Estimates, from a fitted model

Columns: ML-estimated average atomic volume [Å³]; ML-estimated enthalpy of formation [eV/atom]
tetragonal PuGe$_{2}$Au$_{2}$ (I4/mmm) is 19.52 -0.46